Machine-learning estimates for materials that may not exist

Q: What does ML-DFT (r2SCAN) give for the amorphous SiO2/HfO2 interface modified by an oxide layer of 75 at.% Rb and 25 at.% U on a cation basis (remark: a learned potential made the glass; this method failed a lab check; the HfO2 is largely crystalline)?
A: The threshold shift is -1.337 V.

Q: What does ML-r2SCAN+rVV10 give for Ga8SnAs8N2 (Cmm2, orthorhombic)?
A: The predicted band gap is 0.00 eV.